Estimates, from a fitted model

compound | ML-estimated Debye temperature [kelvins]
Zr0.1365Ir0.7735Se2 (Pa-3) = 279
F6FeGa = 426
OsSe2O6 = 245
Ir3Fe8Si5 = 414
KV3S8 = 244
RbP2 = 189
Tb6Zn23P = 319
Ir0.9Lu0.8316Er0.0084Se = 221
Se13Dy = 165
CoBSb2Pt2S3 = 317
Zr10CrO5 = 384
Ca3Al2 = 342
CNiTa = 410
Sr2Ti2MnTe2O11 = 380
F2 (P63/mmc) = 156
GdCuSb2 = 210